Within ML-r2SCAN+rVV10, bilayer MoZnTeO6 (remark: this method failed a lab check) is found to have a separation energy per unit area of 0.539 J m-2.

Hg vacancy in Cd2HgS3 (Cc) (in the growth that favours it most) was studied in ML-r2SCAN with HSE06 band edges (remark: further charges may be stable), where its defect formation energy at mid-gap equals 2.07 eV.